Please note that all values here are machine-learned estimates of the indicated method's results, not actual calculations or measurements. Some random noise has been added.

The ML-predicted r2SCAN data give the relaxed work of adhesion for the Sn(100)/C40-type TaSi2(10-11) interface with F at an areal density of 9.0 nm^-2 (remark: not checked against measurements) as 0.4 J/m2.
In this work, the interfacial work of separation (both surfaces relaxed, impurity retained by the one that binds it more strongly) for the interface between RuAl(110) and In2O3(110) (bixbyite structure) containing 1.1e15 F atoms per square centimetre (remark: this method failed a lab check: a work of adhesion's change between two substrates) at the ML-predicted r2SCAN+rVV10 level is 1.73 J/m2.
With the ML-predicted r2SCAN functional, the relaxed separation work (lower of the values for leaving the impurity on the film or on the substrate) for Ag(111)/YF3(001) (β-YF3 structure) with S impurities at 3.4e14 cm⁻² between film and substrate (remark: not checked against measurements) works out to 0.5 J/m2.
For the relaxed work of separation (cost per unit area of detaching the film, with the impurity on the more favourable face) of Al(001) bonded to LaScO3(100) (orthorhombic perovskite structure) with 3.3 atoms/nm² of Cl in between (remark: not checked against measurements), ML-predicted r2SCAN yields 1.07 J/m².
Density functional theory with ML-predicted r2SCAN puts the work of adhesion (energy per area to part the interface into relaxed surfaces, leaving the impurity where the energy is lower) for Bi(0001) on tungsten carbide-type TaN(10-10) with 9.9 atoms/nm² of H trapped beneath the film (remark: not checked against measurements) at 0.1 J/m².
The value we adopt for the ML-predicted r2SCAN+rVV10 separation energy per unit area (after relaxation, impurity kept on the side that minimizes the energy) of Pb(001) on TiO2-ended cubic perovskite-type SrTiO3(001) with Cl at a coverage of 0.89 ML trapped beneath the film (remark: this method failed a lab check: a work of adhesion's change between two substrates) is about 0.91 J/m².
